Surrogate-model predictions

Task: estimate the estimated r²SCAN result for migration of the Fe interstitial in monoclinic HfO2 (doubly positive).
Answer: migration barrier 3.45 eV